Rough figures, taken from calculations and perturbed at random.

Evaluating the ΔE for solute transfer (bulk GaN → bulk In0.25Ga0.75N) for F as an interstitial at the interface of In0.25Ga0.75N on GaN(0001) (2.85×10¹⁴ per cm²) with approximate HSE06 gives -0.54 eV.
The approximate r2SCAN ΔE for solute transfer (bulk GaAs → bulk In0.5Ga0.5P) for F as an interstitial at the interface of In0.5Ga0.5P on GaAs(001) (1.56×10¹⁴ per cm²) is -0.1 eV.
If you need the ΔE for solute transfer (bulk InP → bulk In0.5Al0.5As) for Al- or In-site Mg at the In0.5Al0.5As-on-InP(001) interface (incorporated dose: 1.43x10^14 at/cm2), approximate HSE06 gives about -0.14 eV.
Here the ΔE for solute transfer (bulk GaAs → bulk Al0.25Ga0.75As) for C in place of As at the interface of Al0.25Ga0.75As on GaAs(001) (1.56×10¹⁴ per cm²) is given by approximate r2SCAN as about -0.02 eV.
Our approximate HSE06 estimate of the ΔE for solute transfer (bulk GaN → bulk Al0.25Ga0.75N) for Al- or Ga-site Sn at the Al0.25Ga0.75N-on-GaN(0001) interface (incorporated dose: 2.85x10^14 at/cm2) is -0.05 eV.
In the case of H as an interstitial at the interface of In0.5Ga0.5As on InP(001) (1.43×10¹⁴ per cm²), the ΔE for solute transfer (bulk InP → bulk In0.5Ga0.5As) from approximate r2SCAN is about 0.05 eV.
The approximate r2SCAN result for the ΔE for solute transfer (bulk GaAs → bulk In0.5Ga0.5P) of Ga- or In-site Cd at the In0.5Ga0.5P-on-GaAs(001) interface (incorporated dose: 1.56x10^14 at/cm2) is 0.0 eV.
When Br in an interfacial interstitial site of the Si0.75Ge0.25/Si(001) heterostructure (incorporated dose: 1.69x10^14 at/cm2) (remark: the alloy is an ordered stand-in) is treated with approximate r2SCAN, the energy to move the dopant from the silicon interior to the Si0.75Ge0.25 interior is about -0.22 eV.
As for substitutional B on the Al, Ga or In site at the In0.5Al0.5P/In0.5Ga0.5P(001) heterointerface (incorporated dose: 1.55x10^14 at/cm2), the ΔE for solute transfer (bulk In0.5Ga0.5P → bulk In0.5Al0.5P) with approximate HSE06 comes out at about 0.1 eV.
Q: What is the approximate HSE06 ΔE for solute transfer (bulk GaAs → bulk In0.25Ga0.75As) for Ga- or In-site Ge at the In0.25Ga0.75As-on-GaAs(001) interface (incorporated dose: 1.56x10^14 at/cm2)? A: about -0.03 eV.
[approximate HSE06] The ΔE for solute transfer (bulk GaAs → bulk Al0.5Ga0.5As) for Al0.5Ga0.5As on GaAs(001) with Cu incorporated interstitially at the interface (incorporated dose: 1.56x10^14 at/cm2) is about -0.30 eV.
